Cr3Fe on an amorphous ZrO2 substrate was studied in ML-r2SCAN meta-GGA (remark: a learned potential made the glass), where its unrelaxed work of separation equals 3.2 J/m².
Within ML-r2SCAN meta-GGA, Mo3Ti on amorphous HfO2 (remark: a learned potential made the glass) is found to have a unrelaxed work of separation of 3.1 J/m².
Ru3Mg on an amorphous SiO2 substrate was studied in ML-r2SCAN meta-GGA (remark: a learned potential made the glass), where its unrelaxed work of separation equals 1.4 J/m².
Within ML-r2SCAN meta-GGA, V3Hf on amorphous HfSiO4 (remark: a learned potential made the glass) is found to have a unrelaxed work of separation of 2.7 J/m².